Estimates, from a fitted model

# ML-estimated bulk modulus [GPa]; ML-estimated Debye temperature [K]; ML-estimated enthalpy of formation [eV/atom]; ML-estimated volume per atom [Å^3]
H₆Te = 5.4 170 0.27 14.39
OsPd₄ = 220 310 0.08 14.43
P4332 LiFe5S8 = 71 350 -0.62 17.13
S₄SiZn₂ = 60 340 -0.97 20.4
Mg₀.₃₁Fe₁.₆₉SeO₄ = 90 400 -1.49 12.47
Be3Fe1.98Cr0.02Ge6O18 = 130 530 -2.11 11.87
BeIn₂Te₄ = 33 190 -0.41 31.4
P6₃/mmc AsHf₂N = 190 360 -1.46 15.25